crystal	space group	case	method	ionization potential [eV]
Li3BiO4	C2	(101) surface	ML-r2SCAN+rVV10	6.20